Learned estimates of DFT results for real and hypothetical materials (not calculations)

ML-r2SCAN meta-GGA run on BaCuOTe in P-1 finished: mean lattice thermal conductivity with one isotope of each element at 300 K by the Boltzmann equation in r2SCAN = 1.64 W/(m K)
ML-r²SCAN+rVV10 run on amorphous Sn46Ga34Zn13Hf7 oxide (remark: a learned potential made the glass) finished: Young's modulus = 127 GPa
ML-HSE06 hybrid DFT run on Cr3AsO6 in P213 finished: electronic permittivity = 4.50
ML-r2SCAN meta-GGA run on amorphous iron-tantalum-silicon-nitrogen (58 at.% Fe, 21 at.% Ta, 13 at.% Si and 8 at.% N) (remark: a learned potential made the glass; the modulus is about 15% above a fully relaxed glass's) finished: Young's modulus = 162 GPa
ML-r²SCAN+rVV10 run on VSbO5 in C2/c, (021) surface finished: ionization energy = 8.36 eV
ML-r²SCAN+rVV10 run on amorphous B22Sb6Te72 (remark: a learned potential made the glass) finished: formation energy = 0.05 eV/atom
ML-r²SCAN+rVV10 with HSE06 band edges run on MoSi2 (001) deposited on Sr4As2O (001) (remark: this method failed a lab check) finished: electron barrier = 0.58 eV
ML-r²SCAN with hybrid band edges run on amorphous La0.6N0.4O1.9 on 4H-SiC (remark: a learned potential made the glass; this method failed a lab check) finished: electron barrier = 0.42 eV
ML-PBEsol + spin-orbit coupling run on Ca2LaCu4 in R-3m finished: phonon-limited resistivity at 300 K = 29.8 μΩ cm
ML-r2SCAN meta-GGA run on PdFe3B2 in P-1 finished: predicted band gap = 0.00 eV
ML-r2SCAN meta-GGA run on VNb7O20 in P4/ncc, (100) surface, from the bulk band edges finished: ionization energy = 7.34 eV
ML-r2SCAN meta-GGA run on Pd in P63/mmc, dilute Cu solute finished: heat of solution from its element = -0.16 eV
ML-r2SCAN meta-GGA run on CuSr2Sb2 in C2/m finished: predicted band gap = 0.00 eV
ML-r2SCAN meta-GGA run on BaRh2Si2 in I4/mmm, neutral Ba vacancy, Ba-rich finished: defect formation energy = 3.32 eV
ML-r2SCAN meta-GGA run on As2AgAl in P4/mmm, (001) surface finished: adsorption energy of O by r2SCAN = 0.64 eV
ML-r2SCAN meta-GGA run on Al5V2Ta4 in Ibam finished: phonon-limited resistivity at 300 K = 83 μΩ cm
ML-r²SCANh run on GaInHgSe4 in I-4 finished: electronic permittivity = 7.13
ML-r²SCAN+rVV10 run on a-Ti-Zr-Sc-Hf-O (cation ratio Ti:Zr:Sc:Hf = 39:36:15:10) (remark: a learned potential made the glass) finished: density = 5.15 g/cm³
ML-r2SCAN meta-GGA run on Zn12Ag3Ti in P4/mmm finished: shear modulus = 35.3 GPa
ML-r²SCAN+rVV10 with HSE06 band edges run on AcCl3 in P63/m, Se on Cl's site (remark: further charges may be stable) finished: transition level above valence band (0/-1) = 2.76 eV
ML-PBEsol+U run on Sc2MgO4 in Fd-3m finished: static permittivity = 14.6
ML-r2SCAN meta-GGA run on InCuRhSr in R3m finished: energy of formation = -0.34 eV/atom
an ML model of a dielectric-dependent hybrid + spin-orbit coupling run on BaxSr1−xZrO3 (x = 0.5)/PbZrO3 interface, (001) orientation, at the in-plane lattice constant of BaHf0.25Ti0.75O3 (remark: this method failed a lab check) finished: electron barrier from the first layer into the second = -1.02 eV
ML-r2SCAN meta-GGA run on Y4Si10P6Ir3 in Pm finished: plasma frequency = 2.51 eV
ML-r2SCAN meta-GGA run on nickel-titanium-silicon-boron metallic glass (36 at.% Ni, 25 at.% Ti, 24 at.% Si and 15 at.% B) (remark: a learned potential made the glass; the modulus is about 15% above a fully relaxed glass's) finished: Young's modulus = 169 GPa
ML-r²SCAN+rVV10 run on TlLiBr4 in P212121, (101) surface finished: ionization energy = 7.19 eV
ML-r²SCAN+rVV10 run on C8H8Cl2N2 in P21/c, (100) surface finished: ionization energy = 5.99 eV
ML-r²SCAN with hybrid band edges run on a-Al0.6Si0.4O0.79Ti0.34/1L-WSe2 heterojunction (remark: a learned potential made the glass; this method failed a lab check) finished: electron barrier = 0.98 eV
ML-r²SCAN with hybrid band edges run on a-Ta0.8Ti0.2O2.4/SiGe3 heterojunction (remark: a learned potential made the glass; this method failed a lab check) finished: electron barrier = 1.08 eV
ML-GGA-PBEsol run on CaFe4Al8 in I4/mmm finished: phonon-limited resistivity at 300 K = 22.9 μΩ cm
ML-r2SCAN meta-GGA run on Mn5Ir2 in C2/m finished: plasma frequency = 2.77 eV
ML-r²SCAN+rVV10 with HSE06 band edges run on Pb (110)/1L-GaTe junction (remark: this method failed a lab check) finished: electron barrier = 0.43 eV